Calculated results with some random noise added

2H-AlN, Ca_Al substitution next to sulfur in place of one nitrogen atom by approximate HSE06 => ε(+1/0) above the valence band maximum 0.93 eV
m-HfO2, extra, interstitial H atom beside Sn replacing a Hf atom by approximate HSE06 => Fermi-level-dependent binding energy at the host's own trapped hole's level 0.03 eV
4H-SiC, complex of substitutional As on the Si sublattice and P on the Si site by approximate HSE06 => binding energy with the Fermi level at mid-gap -0.12 eV
θ-Al2O3, vacancy of O next to interstitial H by approximate HSE06 (remark: the atom fills the vacancy) => +3/+1 level relative to the VBM 2.14 eV